ML-r2SCAN meta-GGA predicts that monoclinic CuLiS4 in P21/m has a CBM effective mass of 0.72 m_0.